Pt2Ge on Si(110) / ML-r2SCAN with HSE06 band edges (remark: this method failed a lab check) / Ec − EF at the interface: 0.69 eV